Neural-network predictions (not calculations):

Within ML-r2SCAN+D3, glassy As34Ge30Si17Ga11Se8 (remark: a learned potential made the glass) is found to have a predicted bandgap without tail states of 1.47 eV.